Values estimated by a neural network for real and hypothetical materials:

ML-DFT-r2SCAN run on Sr3Ga2As2Se2 [R-3m] finished: Young's modulus = 83 GPa
ML-DFT-r2SCAN run on Zn3Ru4O6F6 [I-43m] finished: Young's modulus = 128 GPa
ML-DFT-r2SCAN run on Sr3Tl5 [Cmcm] finished: Young's modulus = 35.5 GPa
ML-DFT-r2SCAN run on LaRh2Sn4 [Pnma] finished: Young's modulus = 126 GPa
ML-r2SCAN+rVV10 run on C10H15NO2Cr [P2_1] finished: Young's modulus = 13.7 GPa
ML-DFT-r2SCAN run on Sc2PtAl [P21/m] finished: Young's modulus = 103 GPa
ML-DFT-r2SCAN run on SrCaCrNbO6 [Pc] finished: Young's modulus = 254 GPa
ML-DFT-r2SCAN run on Ru4Pt2Ga5 [P2/m] finished: Young's modulus = 207 GPa
ML-DFT-r2SCAN run on TaVO5 [Pnma] finished: Young's modulus = 125 GPa
ML-DFT-r2SCAN run on La2Mg4Ga6Si16Ir3Rh9 [P6_3mc] finished: Young's modulus = 203 GPa
ML-DFT-PBEsol run on YbCrCoGe2 [P4/nmm] finished: Young's modulus = 154 GPa
ML-DFT-r2SCAN run on Ba3LaGe4O12 [Cm] finished: Young's modulus = 102 GPa
ML-DFT-r2SCAN run on Y2NiO4 [C2/m] finished: Young's modulus = 168 GPa
ML-DFT-r2SCAN run on Sb4Fe3Bi [Cmmm] finished: Young's modulus = 91 GPa
ML-DFT-r2SCAN run on AgGa3Sn [P4/mmm] finished: Young's modulus = 31.3 GPa
ML-DFT-r2SCAN run on Zr3BiO3 [C2/m] finished: Young's modulus = 170 GPa
ML-r2SCAN+rVV10 run on K4Zr4U2Ru3S9 [P2/m] finished: Young's modulus = 84 GPa
ML-r2SCAN+rVV10 run on SrCa3Zn6As4O4 [I4/mmm] finished: Young's modulus = 119 GPa
ML-DFT-r2SCAN run on Sr2NiGa3 [Pmm2] finished: Young's modulus = 61 GPa
ML-DFT-r2SCAN run on LaNi2Cu3 [P6/mmm] finished: Young's modulus = 139 GPa
ML-DFT-r2SCAN run on ScFe6Zn [Fm-3m] finished: Young's modulus = 127 GPa
ML-r2SCAN+rVV10 run on AsP [Fm-3m] finished: Young's modulus = 146 GPa
ML-DFT-r2SCAN run on La2Sc4CuSi3 [P-4m2] finished: Young's modulus = 102 GPa
ML-DFT-r2SCAN run on TiFe4Si3O14 [P-1] finished: Young's modulus = 178 GPa
ML-r2SCAN+D4 run on Dy3Ga2Ge5Te9 [P4/nmm] finished: Young's modulus = 80 GPa
ML-r2SCAN+rVV10 run on BaIn2Te2 [Pmm2] finished: Young's modulus = 34.6 GPa
ML-r2SCAN+rVV10 run on Mn2Pd5Ge [Pbam] finished: Young's modulus = 158 GPa
ML-DFT-r2SCAN run on La5Cu2 [C2/c] finished: Young's modulus = 30.9 GPa
ML-r2SCAN+U run on GaFeNiSO8 [P1] finished: Young's modulus = 165 GPa
ML-DFT (LDA) run on U8TiV2Ru [Pmmm] finished: Young's modulus = 247 GPa
ML-r2SCAN+rVV10 run on SrY2Sb2 [P4/mbm] finished: Young's modulus = 88 GPa
ML-DFT-r2SCAN run on CaY4Sb5 [I4/m] finished: Young's modulus = 76 GPa